Estimates, from a fitted model

For each compound: ML-estimated Debye temperature θ_D [K]; ML-estimated atomic volume Ω [Å^3]; ML-estimated highest zone-centre phonon frequency [meV]; ML-estimated bulk modulus [GPa]
CrNiTe3, 210 22.4 30.5 51
Gd3S4, 270 21.7 38.5 88
HfCaCe, 160 32.5 22.2 33.1
Yb2ZnGe2 (P4/mbm, tetragonal), 240 20.7 28.3 76
Co3(BaO)2 (R-3m, rhombohedral), 230 19.23 59.7 64
HoBe12Cr, 800 9.83 102 125
ZrP1.3S0.7, 440 17.45 50.7 124
Pr3Ho3Ta2O14, 420 13.86 103 142